Rough figures, taken from calculations and perturbed at random.

Evaluating the conduction band offset E_c(MgTe) − E_c(Cd₀.₈₁₂₅Mg₀.₁₈₇₅Te) for Cd0.8125Mg0.1875Te/MgTe on CdTe(001) with approximate HSE06 with spin–orbit coupling gives about 1.0 eV.
Approximate DFT-HSE06 predicts the complex binding energy (positive = bound) for neutral pair from neutral constituents for the (Cᵢ–Fᵢ) defect complex in Si to be 2.08 eV.
In approximate DFT-r2SCAN, the ΔE vs. main interface site (Ge site, atomic layer 1 of Ge) associated with Zn in place of Ge or Si at the interface of Si0.5Ge0.5 on Ge(001) (1.55×10¹⁴ per cm²) (remark: the alloy is an ordered stand-in) is about 0.11 eV.
The metastable (2-/1-) CTL below the CBM that approximate DFT-HSE06 assigns to the (Mg_Si–Fᵢ) defect complex in 4H-SiC is 1.36 eV.
Based on approximate DFT-HSE06, the complex binding energy (positive = bound) for La_Zr¹⁻ + v_O¹⁺ -> (La_Zr–v_O)⁰ for the (La_Zr–v_O) defect complex in HfZrO₄ (Pc, chemically ordered alloy) is estimated at about 0.29 eV.
The entry for the cubic FeS₂(100)/cubic SrTiO₃(100) heterojunction records the approximate r2SCAN+rVV10 with HSE06 band edges valence band offset E_v(FeS₂) − E_v(SrTiO₃) as 0.22 eV.
The table lists the approximate DFT-HSE06 complex binding energy (positive = bound) for P_N⁰ + Beᵢ²⁺ + 2 e⁻ -> (P_N–Beᵢ)⁰ for the (P_N–Beᵢ) defect complex in GaN (remark: the host may rearrange around P_N–Be_i(0)) as about 0.1 eV.
Evaluating the E_seg (from bulk Ge) for Ge on (001)-oriented Si₀.₂₅Ge₀.₇₅ with Sb occupying Ge or Si lattice sites at the interface (areal density 1.59 × 10¹⁴ cm⁻²) (remark: the alloy is an ordered stand-in) with approximate DFT-r2SCAN gives about -0.02 eV.
The unrelaxed separation energy per unit area obtained with approximate r2SCAN+rVV10 for 1L ZrSe₃ contacted by TaN(110) (remark: the sheet didn't stay whole) is about 4.12 J m-2.
With approximate DFT-HSE06, the (0/1+) CTL below the CBM for the (Mg_Si–Mg_Si) defect complex in β-Si₃N₄ (remark: the host may rearrange around Mg_Si–Mg_Si(+1); a lower state of Mg_Si–Mg_Si(+1) may be missing; the host may rearrange around Mg_Si–Mg_Si(0)) is about 6.20 eV.
Approximate DFT-r2SCAN puts the impurity energy difference (Al₀.₂₅Ga₀.₇₅N bulk minus GaN bulk) for Zn incorporated on Al or Ga sites at the Al₀.₂₅Ga₀.₇₅N/GaN(0001) heterojunction interface (areal density 2.85 × 10¹⁴ cm⁻²) at 0.15 eV.
For Fd-3m Ge(110) on Pm-3m Ca3BiN(110), the approximate r2SCAN+rVV10 with HSE06 band edges conduction band offset E_c(Ge) − E_c(Ca₃BiN) is 0.2 eV.
Modelling Au on Si's site next to S on Si's site in diamond cubic Si (Fd-3m) with approximate DFT-r2SCAN, one finds that the (1-/0) CTL above the VBM is about 0.73 eV.
The approximate DFT-r2SCAN value of the migration barrier height along [0 1 0] for the Mg–vacancy pair moving on the Ni sublattice in orthorhombic NiSi (Pnma) (remark: 2 of the search's elastic bands or relaxations gave no result, which could hide a lower path) is about 3.05 eV.
Property: complex binding energy (positive = bound) for neutral pair from neutral constituents; system: the (F_O–Zr_Ga) defect complex in monoclinic Ga₂O₃; approximate DFT-HSE06 value: about -0.53 eV.
Using approximate HSE06 with spin–orbit coupling, we find that the conduction band offset E_c(In₀.₆₈₇₅Al₀.₃₁₂₅As₀.₀₆₂₅Sb₀.₉₃₇₅) − E_c(InAs₀.₁₈₇₅Sb₀.₈₁₂₅) for the InSb₀.₈₁₂₅As₀.₁₈₇₅/In₀.₆₈₇₅Al₀.₃₁₂₅As₀.₀₆₂₅Sb₀.₉₃₇₅ interface (substrate: InAs₀.₁₈₇₅Sb₀.₈₁₂₅(001)) (remark: a layer has next to no gap) is 0.6 eV.
Note that the approximate PBE0 (0/1+) CTL above the VBM for the (N_O–Fᵢ) defect complex in bixbyite In₂O₃ (Ia3̄) (remark: N_O–F_i(+1) can rearrange into a lower defect; the host may rearrange around N_O–F_i(+1); N_O–F_i(0) can rearrange into a lower defect; the host may rearrange around N_O–F_i(0); N_O–F_i can rearrange into a lower defect) is about 2.6 eV.
